Values estimated by a neural network for real and hypothetical materials (not first-principles results)

1. La2Au4ZnAl3 (P-4m2, tetragonal): ML-r2SCAN permittivity at 633 nm (ε1) -6